1. melt-quenched amorphous Ta0.82Ba0.18O2.23: ML-r2SCAN (remark: a learned potential made the glass) low-frequency dielectric constant 17.8
2. melt-quenched amorphous Ge0.76Na0.17Al0.07O1.71: ML-r2SCAN (remark: a learned potential made the glass) low-frequency dielectric constant 7.02
3. melt-quenched amorphous In14Si34Te52: ML-r2SCAN (remark: a learned potential made the glass) low-frequency dielectric constant 14.9
4. melt-quenched amorphous As3Ge22S22Te53: ML-r2SCAN (remark: a learned potential made the glass) low-frequency dielectric constant 18.4
5. melt-quenched amorphous Ti0.49La0.33Nb0.18O1.925: ML-r2SCAN (remark: a learned potential made the glass) low-frequency dielectric constant 26.2
6. amorphous Ba14In32Se54: ML-r2SCAN (remark: a learned potential made the glass) low-frequency dielectric constant 17.4
7. melt-quenched amorphous Y0.71Si0.21Hf0.08O1.645: ML-r2SCAN (remark: a learned potential made the glass) low-frequency dielectric constant 15.6
8. amorphous Ta63Fe37 oxide: ML-r2SCAN (remark: a learned potential made the glass) low-frequency dielectric constant 17.9